Surrogate-model predictions for known or invented materials:

We ran ML-r2SCAN on AgIn on amorphous HfSiO4 (remark: a learned potential made the glass) and found that its unrelaxed work of separation is 0.23 J/m².

When amorphous HfO2 with a Ca3Mo metal gate is calculated with ML-r2SCAN (remark: a learned potential made the glass), the unrelaxed work of separation is 2.93 J/m².

When VMg on amorphous ZrO2 is calculated with ML-r2SCAN (remark: a learned potential made the glass), the unrelaxed work of separation is 2.12 J/m².

When amorphous HfO2 with a largely disordered W3La metal gate, interfacial oxygen 7 nm⁻² is calculated with ML-r2SCAN (remark: a learned potential made the glass), the unrelaxed work of separation is 3.11 J/m².

When amorphous ZrO2 with a Ca3Pt metal gate, interfacial oxygen 2 nm⁻² is calculated with ML-r2SCAN (remark: a learned potential made the glass), the unrelaxed work of separation is 3.23 J/m².

When amorphous Al2O3 with a Mg metal gate is calculated with ML-r2SCAN (remark: a learned potential made the glass), the unrelaxed work of separation is 1.51 J/m².

We ran ML-r2SCAN on amorphous ZrO2 with a Cu metal gate (remark: a learned potential made the glass) and found that its unrelaxed work of separation is 1.18 J/m².

When amorphous ZrO2 with a Ni3Bi metal gate, interfacial oxygen 4.5 nm⁻² is calculated with ML-r2SCAN (remark: a learned potential made the glass), the unrelaxed work of separation is 1.75 J/m².

We ran ML-r2SCAN on amorphous HfO2 with an Al3Hf metal gate (remark: a learned potential made the glass) and found that its unrelaxed work of separation is 2.07 J/m².

We ran ML-r2SCAN on amorphous ZrO2 with a crystalline OsHf metal gate, interfacial oxygen 7 nm⁻² (remark: a learned potential made the glass) and found that its unrelaxed work of separation is 4.00 J/m².

When amorphous HfO2 with a crystalline W3TaN4 metal gate is calculated with ML-r2SCAN (remark: a learned potential made the glass), the unrelaxed work of separation is 1.36 J/m².

When amorphous ZrO2 with an AgPb metal gate, interfacial oxygen 4.5 nm⁻² is calculated with ML-r2SCAN (remark: a learned potential made the glass), the unrelaxed work of separation is 2.42 J/m².

When amorphous ZrO2 with a largely disordered Al3Ir metal gate, interfacial oxygen 2 nm⁻² is calculated with ML-r2SCAN (remark: a learned potential made the glass), the unrelaxed work of separation is 3.45 J/m².

When crystalline Ag3Sr on amorphous HfSiO4 with 4.5 O/nm² between them is calculated with ML-r2SCAN (remark: a learned potential made the glass), the unrelaxed work of separation is 2.20 J/m².

When amorphous HfO2 with a crystalline HfW metal gate, interfacial oxygen 7 nm⁻² is calculated with ML-r2SCAN (remark: a learned potential made the glass), the unrelaxed work of separation is 3.41 J/m².

When amorphous Al2O3 with a crystalline Ti3ScC4 metal gate, interfacial oxygen 7 nm⁻² is calculated with ML-r2SCAN (remark: a learned potential made the glass), the unrelaxed work of separation is 2.28 J/m².